* AsMnOSe in P21: ML-r2SCAN electronic band gap at the r2SCAN level without SOC 0.73 eV
* C₁₁Cl₉F₂N₃O₂ in P2₁: ML-r2SCAN electronic band gap at the r2SCAN level without SOC 3.00 eV